A fitted model's guesses for possibly hypothetical materials (not simulated directly):

ML-r2SCAN+rVV10 and r2SCAN gives Ca6N2Se3 (R-3c) a hole polaron mass of 1.20 m_e.
ML-r2SCAN+U predicts that the nickel cobalt copper fluoride NiCoCuF6 (P-31c) (temperature: 300 K) has an isochoric heat capacity of 3.16 MJ/(m³ K).
ML-DFT-r2SCAN predicts that Ba12Sr2Mg5Zn5 intermetallic (I-42m) has an interband ε2 (5 eV) of 2.25.
ML-DFT-r2SCAN gives Sc18Sb10TeAs2S5 (P4mm) a widest phonon gap of 8 cm-1.
ML-DFT-r2SCAN gives Hf6Fe intermetallic (C2/m) a plasmonic quality −ε1/ε2 at 633 nm of 0.03.
ML-r2SCAN+rVV10 shifted to the HSE06 gap predicts that the strontium cerium chloride SrCeCl6 (R-3) has a refractive index at 589 nm (along c) of 1.87.
ML-DFT-r2SCAN gives YNiPb2 (Cmcm) a unscreened plasma energy of free electrons of 3.76 eV.
ML-DFT-r2SCAN gives the silver zinc antimonide AgZn6Sb2 (Immm) an interband ε2 (1.5 eV) of 30.7.
ML-DFT-r2SCAN gives Ti3TaZn intermetallic (C2/m) an elastic constant (C13) of 86 GPa.
ML-DFT-r2SCAN predicts that the lanthanum palladium indium phosphide La2Pd4InP3 (P-4m2) has a reflectance (450 nm) of 43.5 %.
ML-DFT-r2SCAN predicts that the copper zinc platinum oxide CuZnPtO4 (Imma) has a gap slope with pressure of 2 meV/GPa.
ML-DFT-r2SCAN predicts that the lanthanum hafnium tantalum selenide LaHfTaSe3 (Cmm2) has an interband ε2 (3 eV) of 9.2.
ML-DFT-r2SCAN predicts that Y2MgSn2 intermetallic (Immm) has a cohesive energy with spin-orbit coupling of 3.87 eV/atom.
ML-DFT-PBEsol gives Sc4Fe9Co5Rh2 intermetallic (I-42m) a density of 7.62 g/cm³.
ML-DFT-r2SCAN gives Hf3W2Mn4Zn intermetallic (R3m) a density of 12.4 g/cm³.
ML-DFT-r2SCAN predicts that SrIr4Zn8 (I4/mmm) has a formation energy with spin-orbit coupling of -0.32 eV/atom.
ML-DFT-r2SCAN gives Am2Al3Ir3Pb3O21 (P1) a resistivity times mean free path along best axis of 93 ×10⁻¹⁶ Ω m².
ML-DFT-r2SCAN gives SrSn8 (I4/mmm) a lowest plasma frequency of 4.90 eV.
ML-r2SCAN+U predicts that SHf2O6 (P4_2/mnm) has a hydrostatic bulk modulus of 187 GPa.
ML-DFT-r2SCAN gives the strontium nickel lanthanum telluride SrNi2LaTe (P2_1/m) an interband ε2 (3 eV) of 9.3.
ML-r2SCAN+rVV10 predicts that a film of ZrC(100) (Fm-3m) on CoSi(100) (P2_13) has a contact potential of -0.52 eV.
ML-r2SCAN with HSE06 band edges gives a Bi-on-Ba antisite defect (Bi_Ba) in Ba4BiSbTe (I2_12_12_1) (remark: further charges may be stable) a transition level below conduction band (+1/0) of 0.57 eV.
ML-DFT-r2SCAN predicts that Au2SbFSe4 (P-43m) has a volume of 25.6 Å³/atom.
ML-DFT-HSE06 predicts that the sodium gallium iodide NaGaI4 (P2/c) has an estimated least direct gap of 3.50 eV.
ML-DFT-r2SCAN gives MoTaWRu (P4mm) a unscreened plasma energy of free electrons of 5.21 eV.
ML-r2SCAN+U+rVV10 predicts that the iridium titanium bromide Ir2TiBr8 (Pnnm) (temperature: 300 K) has a lattice thermal diffusivity of 1.00 mm²/s.
ML-DFT-r2SCAN predicts that the rubidium bismuth tungsten oxide RbBiW2O8 (C2/c) has a gap slope with pressure of -51 meV/GPa.
ML-DFT-r2SCAN predicts that LaPdIn intermetallic (P-62m) has a Poisson ratio of 0.360.
ML-DFT-r2SCAN predicts that K2Ni3Te4 (P2/c) has an estimated least direct gap slope with log volume of 0.92 eV.
ML-r2SCAN+rVV10 shifted to the HSE06 gap gives SiSb4Te2S6 (Pccn) a refractive index at 589 nm of 4.08.
ML-DFT-HSE06 predicts that the (001) surface of MgHg2ZnS4 (I-42m) (from the bulk band edges) has an electron affinity of 4.39 eV.
ML-GW (G0W0@r2SCAN) predicts that the hafnium tin oxide HfSnO4 (I4_1md) has an estimated least direct gap of 4.67 eV.